Machine-learning estimates, not calculations

Fm-3m DyH2(111) on P-3m1 ZrTe2(0001)
functional: ML-predicted r2SCAN+rVV10
W_sep: 0.9 J m-2